Output of a DFT surrogate for known or invented materials.

Within ML-r²SCAN, the orthorhombic V2USi6(010) surface [C222] is found to have an E_surf of 1.93 J/m^2.
the orthorhombic VIn2Se(130) surface [C222] was studied in ML-r2SCAN+rVV10, where its E_surf equals 0.68 J/m^2.
the cubic GaLa3C(210) surface [Pm-3m] was studied in ML-r2SCAN+rVV10, where its E_surf equals 0.99 J/m^2.
the tetragonal Hf3N2(101) surface [I4/mmm] was studied in ML-GGA-PBEsol, where its E_surf equals 2.41 J/m^2.
Within ML-r²SCAN, the trigonal ScNi6(11-21) surface [P-31m] is found to have an E_surf of 2.16 J/m^2.
the tetragonal Al3Pt12V(001) surface [P4/mmm] was studied in ML-r²SCAN, where its E_surf equals 2.04 J/m^2.
the tetragonal SnMn4Te2(213) surface [I4/mmm] was studied in ML-r2SCAN+rVV10, where its E_surf equals 0.63 J/m^2.
Within ML-r²SCAN, the (023) surface of Zr3KS [Cmcm] is found to have an E_surf of 0.76 J/m^2.